1. P42/mnm Bi2MgO6(110) on R-3c RhF3(01-12): ML-r2SCAN+rVV10 (remark: this method failed a lab check) W_sep 2.14 J m⁻²
2. CsFe2SiTe3As3 (P21), (102) surface: ML-r2SCAN ionization potential 4.29 eV